Task: estimate the ML-r²SCAN result for amorphous In0.77Zn0.12Nb0.11O1.55 (remark: a learned potential made the glass).
Answer: ε(0) 18

Q: What does ML-r²SCAN give for amorphous Ga0.12Ge0.2Sb0.18Te0.5 (remark: a learned potential made the glass)?
A: The ε(0) is 30.

Task: estimate the ML-r²SCAN result for amorphous tin silicon lanthanum oxynitride (Si/(Sn+Si+La) = 0.34, La/(Sn+Si+La) = 0.15, N/(N+O) = 0.46) (remark: a learned potential made the glass).
Answer: ε(0) 18

Q: What does ML-r²SCAN give for amorphous Si96Co4 oxynitride with 40% N (remark: a learned potential made the glass)?
A: The ε(0) is 5.8.

Q: What does ML-r²SCAN give for amorphous P71In29 oxide (remark: a learned potential made the glass)?
A: The ε(0) is 6.8.

Task: estimate the ML-r²SCAN result for amorphous silicon magnesium aluminum lutetium oxynitride (Mg/(Si+Mg+Al+Lu) = 0.22, Al/(Si+Mg+Al+Lu) = 0.12, Lu/(Si+Mg+Al+Lu) = 0.09, N/(N+O) = 0.44) (remark: a learned potential made the glass).
Answer: ε(0) 9

Task: estimate the ML-r²SCAN result for amorphous As44Ge11Se45 (remark: a learned potential made the glass).
Answer: ε(0) 11

Task: estimate the ML-r²SCAN result for amorphous Al56Te31Ta13 oxide (remark: a learned potential made the glass).
Answer: ε(0) 12

Task: estimate the ML-r²SCAN result for amorphous Sn0.05Se0.8S0.15 (remark: a learned potential made the glass).
Answer: ε(0) 8

Q: What does ML-r²SCAN give for amorphous Ni74Ge14Mg12 oxide (remark: a learned potential made the glass)?
A: The ε(0) is 11.

Task: estimate the ML-r²SCAN result for amorphous Al48Ta35Hf17 oxide (remark: a learned potential made the glass).
Answer: ε(0) 13

Task: estimate the ML-r²SCAN result for amorphous silicon boron aluminum oxynitride (B/(Si+B+Al) = 0.3, Al/(Si+B+Al) = 0.29, N/(N+O) = 0.36) (remark: a learned potential made the glass).
Answer: ε(0) 6.2

Q: What does ML-r²SCAN give for amorphous In0.17Sb0.31B0.17Te0.35 (remark: a learned potential made the glass)?
A: The ε(0) is 33.

Q: What does ML-r²SCAN give for amorphous Si0.58B0.29P0.13O1.92 (remark: a learned potential made the glass)?
A: The ε(0) is 3.8.

Q: What does ML-r²SCAN give for amorphous Ag0.2Si0.24Te0.56 (remark: a learned potential made the glass)?
A: The ε(0) is 21.

Task: estimate the ML-r²SCAN result for amorphous Zr0.56B0.29H0.15 (2.004 g/cc) (remark: a learned potential made the glass).
Answer: ε(0) 16

Q: What does ML-r²SCAN give for amorphous Mg90Co10 oxide (remark: a learned potential made the glass)?
A: The ε(0) is 10.

Task: estimate the ML-r²SCAN result for amorphous Si50Ta44Ir6 oxynitride with 6% N (remark: a learned potential made the glass).
Answer: ε(0) 9

Q: What does ML-r²SCAN give for amorphous Hf0.57Ca0.23Ge0.2O1.77 (remark: a learned potential made the glass)?
A: The ε(0) is 15.

Task: estimate the ML-r²SCAN result for amorphous Si60Al40 oxynitride with 75% N (remark: a learned potential made the glass).
Answer: ε(0) 9

Q: What does ML-r²SCAN give for amorphous Sb0.09Te0.1Se0.81 (remark: a learned potential made the glass)?
A: The ε(0) is 15.

Task: estimate the ML-r²SCAN result for amorphous Ti0.17Sb0.13Se0.17S0.53 (remark: a learned potential made the glass).
Answer: ε(0) 19

Q: What does ML-r²SCAN give for amorphous Ge0.51Al0.28In0.21O1.755 (remark: a learned potential made the glass)?
A: The ε(0) is 10.

Task: estimate the ML-r²SCAN result for amorphous Al31B29Si22Ca18 oxide (remark: a learned potential made the glass).
Answer: ε(0) 6.5

Q: What does ML-r²SCAN give for amorphous La56Hf33Co11 oxide (remark: a learned potential made the glass)?
A: The ε(0) is 23.

Task: estimate the ML-r²SCAN result for amorphous Ta0.68Y0.23Hf0.09O2.225 (remark: a learned potential made the glass).
Answer: ε(0) 19

Task: estimate the ML-r²SCAN result for amorphous Hf0.83B0.17O1.92 (remark: a learned potential made the glass).
Answer: ε(0) 17

Task: estimate the ML-r²SCAN result for amorphous Si0.56Zn0.35Sr0.09O1.56 (remark: a learned potential made the glass).
Answer: ε(0) 7.1

Task: estimate the ML-r²SCAN result for amorphous Al0.41Sn0.36Ge0.23O1.795 (remark: a learned potential made the glass).
Answer: ε(0) 11

Task: estimate the ML-r²SCAN result for amorphous titanium boron oxynitride (B/(Ti+B) = 0.36, N/(N+O) = 0.2) (remark: a learned potential made the glass).
Answer: ε(0) 20

Task: estimate the ML-r²SCAN result for amorphous Si84Sr16 oxynitride with 34% N (remark: a learned potential made the glass).
Answer: ε(0) 7.2

Q: What does ML-r²SCAN give for amorphous Si59Sr20Ta15Al6 oxide (remark: a learned potential made the glass)?
A: The ε(0) is 7.5.